BiSnSbO$_6$ (P$\bar{3}$1c) / ML-r²SCAN / static dielectric constant: 24.6